Within ML-DFT-r2SCAN, amorphous germanium-arsenic-selenium (12 at.% Ge, 36 at.% As and 52 at.% Se) (remark: a learned potential made the glass) is found to have a static dielectric constant of 10.5.
The (103) surface plane of BaSrCu$_2$S$_3$ (Pnma) was studied in an ML model of the study of adsorption in HSE06 (starting from r2SCAN's structures), where its adsorption energy of CO by HSE06 equals -0.52 eV.
amorphous In66Ga22Zr12 oxide was studied in ML-r2SCAN+rVV10 (remark: a learned potential made the glass), where its Young's modulus equals 112 GPa.
Within ML-r2SCAN+rVV10, Be$_2$Hg$_3$As$_3$P$_7$ (P3m1) is found to have a bulk modulus of 62 GPa.
Within ML-DFT-r2SCAN, Ru$_3$Pd (Immm) (remark: without LO-TO splitting) is found to have a top optical phonon of 240 cm-1.
A La-on-Al substitution (LaAl) in Al$_2$GeTe (I$\bar{4}$2d) was studied in an ML model of the study of a defect (r2SCAN, against HSE06's band edges) (remark: further charges may be stable), where its defect's formation energy in mid-gap, under the growth that favours it equals 2.77 eV.
Within ML-GW (G0W0 from r2SCAN), LaZnInTe3 (Cmcm) is found to have a predicted band gap of 1.89 eV.
the interface between MoB and InP (110) was studied in ML-DFT-r2SCAN, where its interface energy equals 1.68 J/m².
Within ML-DFT-r2SCAN, amorphous SiO2/HfO2 with an oxide layer of Ge, at 3.6×10¹⁴ cations/cm² (remark: a learned potential made the glass; this method failed a lab check; the HfO2 is largely crystalline) is found to have a threshold shift of -0.060 V.
Fm-3m VH2(110) on Fm-3m BaO(100) was studied in ML-r2SCAN+rVV10 with HSE06 band edges (remark: this method failed a lab check), where its electron barrier equals 0.16 eV.
Sr4RhTa2O12 (R3m) was studied in ML-DFT-r2SCAN, where its predicted band gap equals 0.36 eV.
Within ML-DFT-r2SCAN, CuGaMo$_4$Se$_8$ (R3m) is found to have a hole mass of 3.6 m_e.
amorphous antimony-selenium-sulfur (42 at.% Sb, 28 at.% Se and 30 at.% S) was studied in ML-r2SCAN+rVV10 (remark: a learned potential made the glass), where its density equals 4.69 g/cm³.
Hf$_2$Ni$_2$Sb$_5$Ru$_2$ (P31m) was studied in ML-DFT-r2SCAN, where its plasma frequency equals 2.92 eV.
a rhombohedral Ti$_8$C$_5$ (01$\bar{1}$2) contact on rhombohedral BaTiO$_3$ (11$\bar{2}$0) was studied in ML-r2SCAN+rVV10 with HSE06 band edges (remark: this method failed a lab check), where its electron barrier equals 0.21 eV.
Within ML-DFT-r2SCAN, amorphous As38Se38S24 (remark: a learned potential made the glass) is found to have a static dielectric constant of 10.0.